Machine-learning estimates, not calculations

Crystal  Symmetry  System  Functional  Binding energy of the complex ((S_O–Li_i) (q = +5) from S_O (q = +4) + Li_i (q = +1), positive means attraction) [eV]
bixbyite In2O3  No. 206  S_O–Li_i  estimated hybrid DFT (HSE06)  -1.05